Estimated by a model fitted to DFT

Q: What does ML-estimated HSE06 give for B on Ga's site next to Ti on Ga's site in zinc-blende GaAs?
A: The fixed-charge binding energy (q = 0) is 0.04 eV.

Task: estimate the ML-estimated HSE06 result for the first-neighbour pair formed by an extra C atom between lattice sites and Cr at an interstitial site in alpha-Al2O3 (R-3c).
Answer: pair binding energy (C_i(+2) + Cr_i(+2) → C_i–Cr_i(+4)) -0.76 eV

Q: What does estimated HSE06 give for a complex of an extra, interstitial H atom and a K atom at an interstitial site in cubic Y2O3?
A: The stabilization energy of the pair in H_i(+1) + K_i(+1) → H_i–K_i(+2) is -0.17 eV.

Task: estimate the estimated HSE06 result for Be on Si's site next to Y on Si's site in β-Si3N4.
Answer: binding energy (positive if they attract) (Be_Si(0) + Y_Si(0) → Be_Si–Y_Si(0)) 1.77 eV

Task: estimate the ML-HSE06 result for a complex of substitutional O on the C sublattice and a Ni interstitial in diamond.
Answer: binding energy for O_C(-1) + Ni_i(-1) → O_C–Ni_i(-2) 3.14 eV

Q: What does ML-estimated HSE06 give for a W_Si substitution beside a S_O substitution in HfSiO4 (I41/amd)?
A: The binding energy (positive if they attract) (S_O(0) + W_Si(+1) → S_O–W_Si(+1)) is 0.66 eV.

Q: What does ML-HSE06 give for a C interstitial complexed with a vanadium interstitial in sinoite (disilicon dinitride oxide)?
A: The association energy (> 0 is attractive) for E<sub>F</sub> at the CBM is 0.32 eV.

Q: What does surrogate HSE06 give for the nearest-neighbour configuration of W at a site normally held by La and a single Sr atom replacing La in rhombohedral LaAlO3?
A: The association energy for Sr_La(-1) + W_La(0) → Sr_La–W_La(-1) is 0.07 eV.

Q: What does estimated HSE06 give for a single Si interstitial with Zn on the Si sublattice as its nearest neighbour in zinc-blende SiGe (an ordered alloy)?
A: The binding energy (positive if they attract) (between neutral defects) is 2.53 eV.

Task: estimate the ML-HSE06 result for the C_Zn-O_i complex in zinc-blende ZnTe.
Answer: neutral binding energy 0.72 eV

Q: What does estimated HSE06 give for P substituting for S adjacent to Ta occupying one Zn site in zinc-blende ZnS?
A: The complex binding energy, P_S(0) + Ta_Zn(+1) → P_S–Ta_Zn(+1) is 0.39 eV.

Task: estimate the ML-estimated HSE06 result for the Be_Zr substitutional defect and one Ca atom in place of a host Zr atom on neighbouring sites in zircon-type ZrSiO4.
Answer: association energy for Be_Zr(-1) + Ca_Zr(-2) → Be_Zr–Ca_Zr(-3) 0.1 eV

Q: What does ML-HSE06 give for a complex of substitutional carbon on the sulfur sublattice and strontium on the molybdenum site in bulk 2H-MoS2?
A: The binding energy of the complex formed via C_S(0) + Sr_Mo(0) → C_S–Sr_Mo(0) is 1.4 eV.

Q: What does surrogate HSE06 give for a complex of C at an interstitial site and Cu at an interstitial site at nearest-neighbour separation in HfZrO4 (Pc) (an ordered alloy)?
A: The binding energy with the Fermi level at the host's own trapped hole's level is -1.19 eV.

Q: What does ML-HSE06 give for the nearest-neighbour configuration of O occupying one S site and a single Hf atom replacing W in tungstenite (WS2) (P63/mmc)?
A: The pair binding energy for a Fermi level at mid-gap is 0.45 eV.

Task: estimate the surrogate HSE06 result for a nearest-neighbor pair of interstitial H and substitutional S on the O sublattice in ferroelectric orthorhombic HfO2.
Answer: binding energy of the complex formed via S_O(0) + H_i(+1) → S_O–H_i(+1) 0.3 eV

Task: estimate the ML-HSE06 result for Hf on Zr's site next to interstitial Ni in monoclinic ZrO2.
Answer: pair binding energy for a Fermi level at mid-gap 0 eV

Task: estimate the surrogate HSE06 result for the 1NN complex of the C-on-O substitution with an extra Li atom between lattice sites in α-quartz SiO2.
Answer: energy lowering upon pairing, C_O(-2) + Li_i(+1) → C_O–Li_i(-1) 3.11 eV

Task: estimate the surrogate HSE06 result for a complex of the Fe interstitial and Sc on the O sublattice at nearest-neighbour separation in bixbyite Sc2O3.
Answer: complex binding energy, Sc_O(-1) + Fe_i(0) → Sc_O–Fe_i(-1) 1.18 eV

Q: What does estimated HSE06 give for a complex of beryllium in place of one boron atom and substitutional yttrium on the boron sublattice in cubic BN?
A: The binding energy, neutral complex from neutral partners is 1.37 eV.

Q: What does ML-estimated HSE06 give for the Sn_Ga-Sn_Ga pair in zinc-blende GaSb?
A: The complex binding energy with E_F at mid-gap is -0.23 eV.

Task: estimate the ML-predicted HSE06 result for the Cu_Mg-V_Mg complex in rock-salt MgO.
Answer: binding energy (positive if they attract) (Cu_Mg(0) + v_Mg(-2) → Cu_Mg–v_Mg(-2)) 0.29 eV

Task: estimate the ML-estimated HSE06 result for the Fe_Be-H_i pair in wurtzite BeO.
Answer: binding energy (positive if they attract) (Fermi level at the conduction band's bottom) -0.44 eV

Q: What does ML-predicted HSE06 give for the Be_Si-Cl_i pair in 4H-SiC?
A: The binding energy when E_F lies at the valence band's top is 2.25 eV.